ML-r²SCAN gives Nb₅Cu₈Si₁₄Ni₇ (space group Pm3̄n) a Drude plasma frequency calculated with r2SCAN of 2.39 eV. ML-r²SCAN gives La3Ga8 (space group Immm) an ωp of 3.30 eV.